Mg3Sc on amorphous HfO2 by ML-r²SCAN (remark: a learned potential made the glass) -> unrelaxed work of separation 2.31 J/m²
crystalline Pt3Nb on amorphous ZrO2 by ML-r²SCAN (remark: a learned potential made the glass) -> unrelaxed work of separation 3.10 J/m²
FeW/a-HfO₂ interface by ML-r²SCAN (remark: a learned potential made the glass) -> unrelaxed work of separation 2.93 J/m²
largely disordered SrNi/a-Al₂O₃ interface, interfacial oxygen 2 nm⁻² by ML-r²SCAN (remark: a learned potential made the glass) -> unrelaxed work of separation 2.78 J/m²
BaTc on amorphous HfO2 by ML-r²SCAN (remark: a learned potential made the glass) -> unrelaxed work of separation 2.26 J/m²
crystalline NiHf/a-ZrO₂ interface, interfacial oxygen 4.5 nm⁻² by ML-r²SCAN (remark: a learned potential made the glass) -> unrelaxed work of separation 4.31 J/m²
ZrRh on amorphous SiO2 by ML-r²SCAN (remark: a learned potential made the glass) -> unrelaxed work of separation 2.14 J/m²
crystalline HfZrN2 on amorphous ZrO2 by ML-r²SCAN (remark: a learned potential made the glass) -> unrelaxed work of separation 2.41 J/m²
crystalline Sr3HfN4 on amorphous HfO2 by ML-r²SCAN (remark: a learned potential made the glass) -> unrelaxed work of separation 2.78 J/m²
largely disordered Al₃Ti/a-Al₂O₃ interface, interfacial oxygen 4.5 nm⁻² by ML-r²SCAN (remark: a learned potential made the glass) -> unrelaxed work of separation 2.24 J/m²
Fe₃Ru/a-Al₂O₃ interface by ML-r²SCAN (remark: a learned potential made the glass) -> unrelaxed work of separation 1.80 J/m²
crystalline SnWN₂/a-Al₂O₃ interface by ML-r²SCAN (remark: a learned potential made the glass) -> unrelaxed work of separation 1.00 J/m²